Se13O22 (P-1) by ML-r²SCAN+U → estimated band gap 2.33 eV
ScAlTiO5 (Pbam) by ML-DD-RSH-CAM → estimated band gap 6.07 eV